About these data: all values are estimated by a machine-learned model of the named method and are neither calculated nor measured. Some random noise has been added.

System: one Bi atom in place of a host Si atom at an interface site in the TiAl (L10)/SiGe (110) stack (remark: an idealized interface); functional: ML-estimated r2SCAN meta-GGA; segregation energy (energy change on moving the dopant from inside the semiconductor to its most stable interface site): -1.4 eV.
Property: minimum segregation energy (interface minus semiconductor interior, at the most favourable site); system: an extra Hf atom between lattice sites at the interface of Si (111) with an overlayer of HfIr3 (remark: an idealized interface); ML-estimated r2SCAN meta-GGA value: about -2.6 eV.
The ML-estimated r2SCAN meta-GGA value of the minimum segregation energy (interface minus semiconductor interior, at the most favourable site) for the amorphous SrO/SiGe (001) interface with one Bi atom in place of a host Si atom (remark: an idealized interface; a learned potential made the glass) is about 0.05 eV.
For reference, the ML-estimated r2SCAN meta-GGA best-site segregation energy for one C atom in an interstitial position sitting between the Zr film and the Si (111) surface (remark: an idealized interface) is about -3.3 eV.
The predicted bulk-to-interface segregation energy for Cr at an interstitial site sitting between the PtGe (MnP type) film and the Si (001) surface (remark: an idealized interface), using ML-estimated r2SCAN meta-GGA, is -1.3 eV.
We consider the NbNi3 (relaxed from COD 1522733)/Si (001) heterointerface hosting Al occupying one Si site (remark: an idealized interface), for which the ML-estimated r2SCAN meta-GGA interfacial dopant segregation energy is -1.19 eV.
Entry for P occupying one Si site sitting between the Ni3Sn4 film and the Si (111) surface (remark: an idealized interface): ML-estimated r2SCAN meta-GGA interface segregation energy (referenced to the dopant inside the semiconductor, negative if the best interface site attracts it) = -0.6 eV.
The ML-estimated r2SCAN meta-GGA dopant segregation energy for a single S interstitial at the interface between amorphous TiZrO4 and Ge (001) (remark: an idealized interface; a learned potential made the glass) is -1.9 eV.
Note that the ML-estimated r2SCAN meta-GGA dopant segregation energy (positive if the dopant prefers the semiconductor interior to every interface site) for Se substituting for Si sitting between the CoSi (FeSi type) film and the Si (111) surface (remark: an idealized interface) is -1.3 eV.
The ML-estimated r2SCAN meta-GGA value of the dopant segregation energy (positive if the dopant prefers the semiconductor interior to every interface site) for interstitial B at the boundary between Si (001) and a film of amorphous Y0.8Al0.2O1.5 (remark: an idealized interface; a learned potential made the glass) is -2.3 eV.
Method: ML-estimated r2SCAN meta-GGA; property: dopant segregation energy (positive if the dopant prefers the semiconductor interior to every interface site); structure: P on the Si sublattice where CuAl (relaxed from COD 9017528) meets Si (001) (remark: an idealized interface); value: -1.3 eV.
Based on ML-estimated r2SCAN meta-GGA, the energy of segregation (dopant at the optimal interface site minus dopant in the semiconductor) for the amorphous Al0.6Si0.4O1.7/Si (001) interface with Cr at an interstitial site (remark: an idealized interface; a learned potential made the glass) is estimated at about -0.1 eV.
Checked the ML-estimated r2SCAN meta-GGA interfacial segregation energy for a single Cl interstitial at the buried interface of TiAl3-covered Ge (111) (remark: an idealized interface) and got -2.4 eV.
The predicted bulk-to-interface transfer energy (dopant energy at the best interface site minus that in the semiconductor) for Te on a host lattice site at an interface site in the Ti3Sb/SiGe (001) stack (remark: an idealized interface), using ML-estimated r2SCAN meta-GGA, is about -2.5 eV.
In the ML-estimated r2SCAN meta-GGA description of the Nb_i defect at the interface between TiGe2 and Ge (111) (remark: an idealized interface), the segregation energy (best interface site versus semiconductor bulk, negative values favour pile-up) is -2.5 eV.
Note on a single H interstitial in the interfacial region of MoSi2/Ge (001) (remark: an idealized interface): segregation energy per dopant atom with ML-estimated r2SCAN meta-GGA is -1.0 eV.
For interstitial F placed at the CaAl2 (relaxed from COD 1010450)-on-Si (001) interface (remark: an idealized interface), the ML-estimated r2SCAN meta-GGA segregation energy (final minus initial energy as the dopant leaves the semiconductor interior for the best interface site) is -3.36 eV.
We report the ML-estimated r2SCAN meta-GGA interface segregation energy for amorphous Hf0.6Mg0.4O1.6 on Si (001) with the Zr interstitial at the interface (remark: an idealized interface; a learned potential made the glass) as -1.3 eV.
